Estimates for ideal, clean interfaces

formula & method & remark & work of separation [J/m²] \\
\hline
ZrIr$_3$(100) [Pm$\bar{3}$m]/zirconium disilicide (010) [Cmcm] interface & ML-predicted r2SCAN+rVV10 & - & 5.83 \\
zinc(0001) [P6$_3$/mmc]/Pt$_5$Se$_4$(001) [P2$_1$/c] interface & ML-predicted r2SCAN+rVV10 & - & 1.25 \\
tungsten mononitride (10$\bar{1}$0) [P$\bar{6}$m2]/Ti$_3$AlC(111) [Pm$\bar{3}$m] interface & ML-predicted r2SCAN+rVV10 & - & 4.11 \\
dititanium oxide (0001) [P$\bar{3}$m1]/Ru$_2$B$_3$(10$\bar{1}$1) [P6$_3$/mmc] interface & ML-predicted r2SCAN+rVV10 & - & 5.9 \\
Pm-3m Pd3Sn(100) on F-43m GaP(110) & ML-predicted r2SCAN+rVV10 & this method failed a lab check: work of separation & 2.49 \\
P4/mmm FePt(100) on Fm-3m MgO(100) & ML-predicted r2SCAN+rVV10 & this method failed a lab check: work of separation & 0.96 \\
zirconium disilicide (021) [Cmcm]/CoPt(001) [P4/mmm] interface & ML-predicted r2SCAN+rVV10 & - & 4.29 \\
FeAl$_6$(001) [Cmcm]/InGaN$_2$(010) [Pmc2$_1$] [wurtzite (10-10)] interface & ML-predicted r2SCAN+rVV10 & this method failed a lab check: work of separation & 2.45 \\
Pm-3m SmRh(110) on P63/mmc YSF(0001) & ML-predicted r2SCAN+rVV10 & this method failed a lab check: work of separation & 1.21 \\
tantalum hemicarbide (0001) [P$\bar{3}$m1]/HfIr$_3$(100) [Pm$\bar{3}$m] interface & ML-predicted r2SCAN+rVV10 & - & 7.22 \\
diplatinum silicide (100) [I4/mmm]/beryllium fluoride (10$\bar{1}$0) [P3$_1$21] interface & ML-predicted r2SCAN+rVV10 & this method failed a lab check: work of separation & 0.39 \\
Pnna SnWO4(010) on R-3m MgB9N(0001) & ML-predicted r2SCAN+rVV10 & - & 0.92 \\
thorium mononitride (100) [Fm$\bar{3}$m]/platinum silicide (011) [Pnma] interface & ML-predicted r2SCAN+rVV10 & - & 2.67 \\
molybdenum diphosphide (010) [Cmc2$_1$]/magnesium cyanamide (01$\bar{1}$2) [R$\bar{3}$m] interface & ML-predicted r2SCAN+rVV10 & this method failed a lab check: work of separation & 0.64 \\
P63/mmc Ti3SiC2(10-12) on P6/mmm ScB2(10-11) & ML-predicted r2SCAN+rVV10 & - & 3.69 \\
iridium monosilicide (101) [Pnma]/Hf$_2$Ge(101) [I4/mcm] interface & ML-predicted r2SCAN+rVV10 & - & 3.6 \\